Rough figures, taken from calculations and perturbed at random

approximate HSE06 predicts that the P_C-F_i complex in 4H-SiC (remark: P_C–F_i(+2) is lower with its parts further apart) has a position of the +2/0 level above the VBM of 0.07 eV.